Task: estimate the ML model of a dielectric-dependent hybrid+SOC result for the SrHf0.5Sn0.5O3/PbTiO3 heterojunction, pseudomorphic on KTa0.75Nb0.25O3(001) (remark: this method failed a lab check).
Answer: valence-band edge of SrHf0.5Sn0.5O3 above that of PbTiO3 -1.76 eV

Q: What does an ML model of a dielectric-dependent hybrid+SOC give for β-In0.5Ga1.5O3/β-In0.25Ga1.75O3 on β-Ga2O3(001) (remark: this method failed a lab check)?
A: The valence-band edge of β-In0.5Ga1.5O3 above that of β-In0.25Ga1.75O3 is 0.11 eV.

Q: What does an ML model of a dielectric-dependent hybrid+SOC give for the β-Al0.25In0.25Ga1.5O3/β-(Al0.75In0.25)2O3 heterojunction, pseudomorphic on β-Ga2O3(010) (remark: this method failed a lab check)?
A: The valence-band edge of β-Al0.25In0.25Ga1.5O3 above that of β-Al1.5In0.5O3 is 0.24 eV.

Task: estimate the ML model of a dielectric-dependent hybrid+SOC result for PbTiO3/LaAl0.25Ga0.75O3 on SrTiO3(001) (remark: this method failed a lab check).
Answer: valence-band edge of PbTiO3 above that of LaAl0.25Ga0.75O3 1.21 eV

Task: estimate the ML model of a dielectric-dependent hybrid+SOC result for the KNb0.25Sb0.75O3/Ca0.5Pb0.5SnO3 heterojunction, pseudomorphic on PbTiO3(001) (remark: this method failed a lab check).
Answer: valence-band edge of KNb0.25Sb0.75O3 above that of Ca0.5Pb0.5SnO3 -1.37 eV

Q: What does an ML model of a dielectric-dependent hybrid+SOC give for Sr0.5Pb0.5Zr0.5Sn0.5O3/Ca0.5Pb0.5ZrO3 on K0.5Na0.5Nb0.5Sb0.5O3(001) (remark: this method failed a lab check)?
A: The valence-band edge of Sr0.5Pb0.5Zr0.5Sn0.5O3 above that of Ca0.5Pb0.5ZrO3 is -0.48 eV.

Q: What does an ML model of a dielectric-dependent hybrid+SOC give for the AgNb0.75Sb0.25O3/KTa0.25Sb0.75O3 heterojunction, pseudomorphic on La0.5Bi0.5Al0.5Sc0.5O3(001) (remark: this method failed a lab check)?
A: The valence-band edge of AgNb0.75Sb0.25O3 above that of KTa0.25Sb0.75O3 is 1.28 eV.

Q: What does an ML model of a dielectric-dependent hybrid+SOC give for the SrTiO3/AgTaO3 heterojunction, pseudomorphic on BaTiO3(001) (remark: this method failed a lab check)?
A: The valence-band edge of SrTiO3 above that of AgTaO3 is -0.22 eV.